* USiSe [P4/nmm, No. 129], U–Si antisite pair, charge: 0: ML-r2SCAN meta-GGA energy cost of swapping two nearby atoms 4.2 eV
* As2Se3 [Pnma], Se and As on each other's sites, charge: 0: ML-r2SCAN+rVV10 energy cost of swapping two nearby atoms 1.5 eV